Surrogate-model predictions

compound	functional	remark	work per unit area to separate the interface into two free surfaces [J/m2]
P-1 In4Sn3O12(001) on I-42d CuGaS2(110)	ML-predicted r2SCAN+rVV10	-	1.11
tetragonal MgSiAs2 (110) covered by trigonal Ta2C (0001)	ML-predicted r2SCAN+rVV10	this method failed a lab check: work of separation	2.99
chalcopyrite-type CuPN2 (110) covered by orthorhombic ZrSi (001)	ML-predicted r2SCAN+rVV10	this method failed a lab check: work of separation	2.47
rhombohedral RbLuO2 (10-14) covered by orthorhombic NiSi (001)	ML-predicted r2SCAN+rVV10	this method failed a lab check: work of separation	1.19
cubic Laves phase NdMg2 (111) covered by monoclinic Ta6S (100)	ML-predicted r2SCAN+rVV10	-	2.55
SnSe (010) (Cmcm) covered by orthorhombic YGe (001)	ML-predicted r2SCAN+rVV10	this method failed a lab check: work of separation	0.91
tetragonal VNi3 (001) covered by MgCu2-type YNi2 (100)	ML-predicted r2SCAN+rVV10	-	4.54
rhombohedral KNdTe2 (10-14) covered by orthorhombic AlTaO4 (010)	ML-predicted r2SCAN+rVV10	-	1.05
tetragonal Pt2Si (100) covered by hexagonal Ho (10-10)	ML-predicted r2SCAN+rVV10	-	3.98
Cu3Au-type HfIr3 (111) covered by cubic LaSn3 (110)	ML-predicted r2SCAN+rVV10	-	2.97
Fm-3m Al(100) on I4/mmm In(001)	ML-predicted r2SCAN+rVV10	-	1.27
rhombohedral Sb2Te2Se (0001) covered by bct In (101)	ML-predicted r2SCAN+rVV10	this method failed a lab check: work of separation	0.43